Neural-network predictions for real and hypothetical materials

- ZnS0.125Se0.875/Ge on InAs(001): ML-HSE06 + SOC (remark: this method failed a lab check) electron barrier from the first layer into the second -0.44 eV
- Ag5Co3 (I-4m2): ML-r²SCAN formation energy 0.23 eV per atom
- amorphous Mg40Ge39Ir21 oxide: ML-r²SCAN with HSE06's shift (remark: a learned potential made the glass; this method failed a lab check) estimated Tauc gap 4.13 eV
- C8H8Cl2 (P21/c): ML-r²SCAN+rVV10 estimated band gap 3.86 eV
- CaTe(100) (Fm-3m)/GeSb2Te4(0001) (R-3m) stack: ML-r²SCAN+rVV10 with HSE06 band edges valence offset (film less substrate) -0.09 eV
- ordered RaCaMg0.5Zn0.5N2 (P-1, #2), (010) face: ML-r²SCAN surface energy 0.63 J/m²
- Lu2Ba3B4F24 (Pnn2, #34), evaluated at temperature T = 300 K: ML-r²SCAN isotopically pure lattice thermal conductivity 0.70 W/(m K)
- YTaO4 (P-3c1): ML-GGA-PBEsol static dielectric constant 22.4
- ordered ZnTe0.5Se0.5 (R3m, #160), (11-20) face, from the bulk band edges: ML-r²SCAN+rVV10 ionization energy 5.30 eV
- a-B8Se65Sn7Te20: ML-r²SCAN (remark: a learned potential made the glass) static dielectric constant 14.3
- Fm-3m CaF2(111) on Fm-3m Na2O(111), fit 3: ML-r²SCAN+rVV10 with HSE06 band edges valence offset (film less substrate) -5.42 eV
- NiV2H6 (C2/m, #12): ML-HSE estimated band gap 0.00 eV